Estimates for ideal, clean interfaces

| Crystal | Functional | Remark | Result |
|---|---|---|---|
| interface between Au(001) and calcite-structured CaCO3(10−14) | estimated r²SCAN+rVV10 | this method failed a lab check: a work of adhesion's change between two substrates | work of separation (WoS) 0.57 J/m^2 |
| Zr(10-10) deposited on TiAl(101) | estimated r²SCAN+rVV10 | - | work of interfacial separation 3.53 J/m^2 |
| Cu(111) deposited on Co2MnSi(110) | estimated r²SCAN+rVV10 | - | work of interfacial separation 3.46 J/m^2 |
| ScPd3(110) deposited on ScN(100) | estimated r²SCAN+rVV10 | this method failed a lab check: work of separation | work of interfacial separation 1.98 J/m^2 |
| P4/mmm NbRu(101) on Fddd RuAl2(111) | estimated r²SCAN+rVV10 | this method failed a lab check: work of separation | work of interfacial separation 3.46 J/m^2 |
| ZrSe2(0001) deposited on AgScSe2(0001) | estimated r²SCAN+rVV10 | - | work of interfacial separation 0.65 J/m^2 |
| Rh(100) deposited on Fe(110) | estimated r²SCAN+rVV10 | - | work of interfacial separation 5.25 J/m^2 |
| AgInO2(01-12) deposited on Y6WO12(01-12) | estimated r²SCAN+rVV10 | - | work of interfacial separation 1.11 J/m^2 |